Calculated results with some random noise added

monoclinic ZrO₂ (P2₁/c), substitutional niobium impurity at the zirconium site neighboring a substitutional chlorine impurity at the oxygen site; approximate HSE; E_CBM - E(2+/4+): 4.9 eV
2H-AlN, substitutional lithium impurity at the aluminum site neighboring a substitutional carbon impurity at the nitrogen site; approximate HSE (remark: C_N–Li_Al can rearrange into a lower defect); E_CBM - E(3−/2−): 1.86 eV
beta-Ga₂O₃, substitutional sulfur impurity at the oxygen site neighboring a substitutional aluminum impurity at the gallium site; approximate HSE (remark: the host may rearrange around Al_Ga–S_O(+4)); E_CBM - E(2+/4+): 3.02 eV
diamond cubic Si (Fd-3m), Au on Si's site next to Ge on Si's site; approximate HSE; E_CBM - E(−/0): 0.15 eV
4H-SiC (P63mc), Cl on C's site next to P on C's site; approximate HSE; E_CBM - E(−/0): 0.19 eV
alpha-Al₂O₃ (R3̄c), substitutional yttrium impurity at the aluminum site neighboring a substitutional lanthanum impurity at the aluminum site; approximate HSE; E_CBM - E(−/0): -0.25 eV